Surrogate-model predictions for known or invented materials (not calculations)

Compound  Theory  Remark  Result
β-Al₁.₅In₀.₂₅Ga₀.₂₅O₃/β-Al₁.₂₅In₀.₅Ga₀.₂₅O₃ heterojunction, pseudomorphic on β-Al₀.₇₅Ga₁.₂₅O₃(010)  an ML model of a dielectric-dependent hybrid + SOC  this method failed a lab check  hole barrier from β-Al₁.₅In₀.₂₅Ga₀.₂₅O₃ into β-Al₁.₂₅In₀.₅Ga₀.₂₅O₃ -0.08 eV
Na0.5Ag0.5Ta0.5Nb0.5O3/AgNbO3 on SrTiO3(001)  an ML model of a dielectric-dependent hybrid + SOC  this method failed a lab check  hole barrier from Na₀.₅Ag₀.₅Ta₀.₅Nb₀.₅O₃ into AgNbO₃ -0.28 eV